Learned estimates of DFT results (not calculations).

Pd2MgCa2 in C2/c by ML-DFT (r2SCAN) -> cohesive energy including spin-orbit coupling 3.43 eV per atom
ordered Hg0.5Zn0.5O in I-42d by ML-DFT (r2SCAN) -> cohesive energy including spin-orbit coupling 2.84 eV per atom
Sc3SiBi2Sb3 in I4/mmm by ML-DFT (r2SCAN) -> cohesive energy including spin-orbit coupling 3.63 eV per atom
AuAg3Ba6 in P21/m by ML-DFT (r2SCAN) -> cohesive energy including spin-orbit coupling 2.75 eV per atom
Zr6In2Zn in P-6m2 by ML-DFT (r2SCAN) -> cohesive energy including spin-orbit coupling 4.65 eV per atom
TaNb3Pb4F28 in Pccn by ML-DFT (r2SCAN) -> cohesive energy including spin-orbit coupling 4.73 eV per atom
IrAg3 in Cmmm by ML-DFT (r2SCAN) -> cohesive energy including spin-orbit coupling 3.65 eV per atom
Ru2Os2Fe2GaCr in Fm-3m by ML-DFT (r2SCAN) -> cohesive energy including spin-orbit coupling 5.34 eV per atom
BaRaTeO3Cl2 in P-1 by ML-DFT (r2SCAN) -> cohesive energy including spin-orbit coupling 4.48 eV per atom
Pt6Cr5Zn4Ta6Zr6 in P3m1 by ML-DFT (r2SCAN) -> cohesive energy including spin-orbit coupling 5.47 eV per atom
Sn4IrRh3La2 in P-4m2 by ML-DFT (r2SCAN) -> cohesive energy including spin-orbit coupling 4.98 eV per atom
RuMn2Ti3 in Cmmm by ML-DFT (r2SCAN) -> cohesive energy including spin-orbit coupling 4.81 eV per atom
Nb3TaMg3N8 in R-3m by ML-DFT (r2SCAN) -> cohesive energy including spin-orbit coupling 5.88 eV per atom
Ti10GeSb6 in P-31m by ML-DFT (r2SCAN) -> cohesive energy including spin-orbit coupling 4.46 eV per atom
AgSn4La8O3 in R-3m by ML-r2SCAN+rVV10 -> cohesive energy including spin-orbit coupling 5.31 eV per atom
Pr4TiGe10Ru10Rh3 in P21/c by ML-DFT (r2SCAN) -> cohesive energy including spin-orbit coupling 5.51 eV per atom
GaZnPt in P42/mmc by ML-DFT (r2SCAN) -> cohesive energy including spin-orbit coupling 3.68 eV per atom
Ta2FeTe4 in C2/m by ML-DFT (r2SCAN) -> cohesive energy including spin-orbit coupling 4.22 eV per atom
Ca3GeSe2S2 in P21 by ML-r2SCAN+rVV10 -> cohesive energy including spin-orbit coupling 4.61 eV per atom
PtNiCa8 in I-4m2 by ML-DFT (r2SCAN) -> cohesive energy including spin-orbit coupling 2.88 eV per atom
TcSnBr6 in C2/m by ML-r2SCAN+rVV10 -> cohesive energy including spin-orbit coupling 2.85 eV per atom
Sn3Sc10P3 in P-62m by ML-DFT (r2SCAN) -> cohesive energy including spin-orbit coupling 4.74 eV per atom
ordered Hf0.75Ti0.25Ga2 in R3m by ML-DFT (r2SCAN) -> cohesive energy including spin-orbit coupling 4.18 eV per atom
Zn6Ag6Hf in Imm2 by ML-DFT (r2SCAN) -> cohesive energy including spin-orbit coupling 2.56 eV per atom